1. Pd3Zn2Al (P-3m1): ML-PBEsol estimated band gap 0.00 eV